# Learned estimates of DFT results for possibly hypothetical materials (not first-principles results)

Q: What does ML-r²SCAN+rVV10 give for 38.5In2O3-51.9BaO-9.6Ga2O3 glass (mol%) (remark: a learned potential made the glass)?
A: The mass density (ρ) is 6.03 g cm⁻³.

Q: What does ML-r²SCAN+rVV10 give for Zn11Sb18Se71 glass (remark: a learned potential made the glass)?
A: The mass density (ρ) is 4.86 g cm⁻³.

Q: What does ML-r²SCAN+rVV10 give for 40.7Ga2O3-36.3Nb2O5-23ZrO2 glass (mol%) (remark: a learned potential made the glass)?
A: The mass density (ρ) is 4.81 g cm⁻³.

Q: What does ML-r²SCAN+rVV10 give for 29.9Al2O3-58.4SnO2-11.7GeO2 glass (mol%) (remark: a learned potential made the glass)?
A: The mass density (ρ) is 5.14 g cm⁻³.

Task: estimate the ML-r²SCAN result for non-crystalline Zr71Nb24La5 (remark: a learned potential made the glass).
Answer: mass density (ρ) 6.90 g cm⁻³

Task: estimate the ML-r²SCAN+rVV10 result for 76.5SnO2-12.3Ga2O3-11.1Al2O3 glass (mol%) (remark: a learned potential made the glass).
Answer: mass density (ρ) 5.93 g cm⁻³

Task: estimate the ML-r²SCAN+rVV10 result for Ag4Sn4Si85As7 glass (remark: a learned potential made the glass).
Answer: mass density (ρ) 3.93 g cm⁻³

Task: estimate the ML-r²SCAN+rVV10 result for amorphous As15Ga21Ta64 (remark: a learned potential made the glass).
Answer: mass density (ρ) 13.47 g cm⁻³

Q: What does ML-r²SCAN give for amorphous Co46Au31P23 (remark: a learned potential made the glass)?
A: The mass density (ρ) is 11.60 g cm⁻³.

Task: estimate the ML-r²SCAN+rVV10 result for Hf0.42Al0.31Y0.16Sc0.11O0.205N1.003 glass (remark: a learned potential made the glass).
Answer: mass density (ρ) 6.81 g cm⁻³

Task: estimate the ML-r²SCAN+rVV10 result for Al17Se40Te43 glass (remark: a learned potential made the glass).
Answer: mass density (ρ) 4.85 g cm⁻³

Q: What does ML-r²SCAN+rVV10 give for Ge15Se52Te33 glass (remark: a learned potential made the glass)?
A: The mass density (ρ) is 4.78 g cm⁻³.

Task: estimate the ML-r²SCAN+rVV10 result for 38.9Ga2O3-47.3SnO2-13.7In2O3 glass (mol%) (remark: a learned potential made the glass).
Answer: mass density (ρ) 6.08 g cm⁻³

Q: What does ML-r²SCAN+rVV10 give for amorphous Co47Al46Y7 oxide (remark: a learned potential made the glass)?
A: The mass density (ρ) is 4.38 g cm⁻³.

Q: What does ML-r²SCAN+rVV10 give for amorphous Al86Ge14 oxide (remark: a learned potential made the glass)?
A: The mass density (ρ) is 3.49 g cm⁻³.

Task: estimate the ML-r²SCAN+rVV10 result for amorphous Sb67Te33 (remark: a learned potential made the glass).
Answer: mass density (ρ) 6.07 g cm⁻³

Task: estimate the ML-r²SCAN+rVV10 result for Sb31Ag17S44Se8 glass (remark: a learned potential made the glass).
Answer: mass density (ρ) 5.01 g cm⁻³

Task: estimate the ML-r²SCAN+rVV10 result for Si0.88In0.12O1.137N0.535 glass (remark: a learned potential made the glass).
Answer: mass density (ρ) 3.06 g cm⁻³

Q: What does ML-r²SCAN+rVV10 give for 89Ta2O5-11B2O3 glass (mol%) (remark: a learned potential made the glass)?
A: The mass density (ρ) is 7.02 g cm⁻³.

Q: What does ML-r²SCAN+rVV10 give for Al0.54Mg0.46O0.545N0.483 glass (remark: a learned potential made the glass)?
A: The mass density (ρ) is 2.93 g cm⁻³.

Task: estimate the ML-r²SCAN+rVV10 result for amorphous Si57Al27Ge16 oxide (remark: a learned potential made the glass).
Answer: mass density (ρ) 2.62 g cm⁻³

Task: estimate the ML-r²SCAN result for non-crystalline Co72Ta23B5 (remark: a learned potential made the glass).
Answer: mass density (ρ) 11.62 g cm⁻³

Task: estimate the ML-r²SCAN+rVV10 result for amorphous La63Hf30Ce4Te3 oxide (remark: a learned potential made the glass).
Answer: mass density (ρ) 7.07 g cm⁻³

Q: What does ML-r²SCAN+rVV10 give for Hf0.7Al0.3O1.487N0.242 glass (remark: a learned potential made the glass)?
A: The mass density (ρ) is 8.17 g cm⁻³.